# Surrogate-model predictions (not simulated directly)

- Si/Ge0.59375Si0.40625 on Ge(110): ML-HSE06+SOC (remark: this method failed a lab check) electron barrier from the first layer into the second 0.36 eV